Estimates from a network trained on simulations for real and hypothetical materials (not first-principles results).

Compound & Space group & Functional & Remark & Result \\
\hline
tetragonal TiAl(110) deposited on fcc Ag(111) & - & ML-r²SCAN+rVV10 & this method failed a lab check & work of separation 2.44 J/m2 \\
Au$_{3}$Ca$_{6}$Sc$_{3}$Ti$_{6}$Tl$_{2}$ & P3m1, trigonal & ML-DFT (r2SCAN) & - & shear modulus of elasticity 29.6 GPa \\
BaEr$_{2}$O$_{5}$Zn & P2$_{1}$/m, monoclinic & ML-DFT (r2SCAN) & - & conduction-band effective mass 0.77 m₀ \\
tetragonal TaTe$_{4}$(100) deposited on rock-salt KI(100) & - & ML-r²SCAN+rVV10 & this method failed a lab check & work of separation 0.19 J/m2 \\
non-crystalline 89.5SiO2–6.6Al2O3–3.9Ta2O5 (mol%) & - & ML-hybrid DFT (HSE06) & a learned potential made the glass & predicted band gap including tail states 5.46 eV \\
Al5SiN2 & Cmcm & ML-DFT (r2SCAN) & - & K$_{0}$ 124 GPa \\
NaAlBiYON glass (25.5 at.% Na, 19.6 at.% Al, 6 at.% Bi, 3.3 at.% Y, 25.1 at.% O and 20.6 at.% N) & - & ML-r²SCAN with HSE06's shift & a learned potential made the glass; this method failed a lab check & predicted optical band gap E$_{g}$ from the Tauc plot 2.94 eV \\
Ir$_{2}$Pd$_{4}$Pr & P4$_{2}$/mnm, tetragonal & ML-DFT (r2SCAN) & 4f levels left out & predicted electronic band gap 0.00 eV \\